# Output of a DFT surrogate (not calculations)

We ran ML-r2SCAN+rVV10 on Sb8S3 in R-3m and found that its cohesive energy including spin-orbit coupling is 2.89 eV/atom.

We ran ML-r2SCAN+U+rVV10 and HSE06 on AgF4 in P2_1/c and found that its highest polar longitudinal optical phonon frequency is 677 cm⁻¹.